Learned estimates of DFT results for real and hypothetical materials (not calculations):

Compound	Space group	Functional	c-axis hole effective mass [m_0]
K2ThH8C10Br7O	P-1	ML-r2SCAN+rVV10	2.95